Predictions of a model fitted to DFT

ML-r²SCAN with HSE06 band edges predicts that Mn5Si3 on top of gallium nitride (10-10) (remark: this method failed a lab check) has an electron barrier of 0.89 eV. ML-r²SCAN with HSE06 band edges predicts that Hf5Ge3 on top of zinc oxide (0001) (remark: this method failed a lab check) has an electron barrier of -0.78 eV. ML-r²SCAN with HSE06 band edges gives NbRh3 on diamond(001) (remark: this method failed a lab check) an electron barrier of 4.31 eV. ML-r²SCAN with HSE06 band edges gives europium disilicide on top of aluminum nitride (0001) (remark: this method failed a lab check) an electron barrier of 1.80 eV. ML-r²SCAN with HSE06 band edges predicts that MgRh on AlGaN2(10-10) (remark: this method failed a lab check) has an electron barrier of 2.26 eV. ML-r²SCAN with HSE06 band edges gives YCu2 on top of boron phosphide (110) (remark: this method failed a lab check) an electron barrier of 1.34 eV. ML-r²SCAN with HSE06 band edges predicts that ScGa3 on top of SiGe(001) (remark: this method failed a lab check) has an electron barrier of 0.36 eV. ML-r²SCAN with HSE06 band edges gives scandium arsenide on top of gallium nitride (10-10) (remark: this method failed a lab check) an electron barrier of 1.00 eV. ML-r²SCAN with HSE06 band edges predicts that HfRh3 on diamond(001) (remark: this method failed a lab check) has an electron barrier of 4.32 eV. ML-r²SCAN with HSE06 band edges gives YGa6 on top of germanium(110) (remark: this method failed a lab check) an electron barrier of 0.49 eV. ML-r²SCAN with HSE06 band edges gives Hf3Si2 on top of gallium nitride (0001) (remark: this method failed a lab check) an electron barrier of 0.37 eV. ML-r²SCAN with HSE06 band edges predicts that rhodium dioxide on top of silicon(110) (remark: this method failed a lab check) has an electron barrier of 0.57 eV.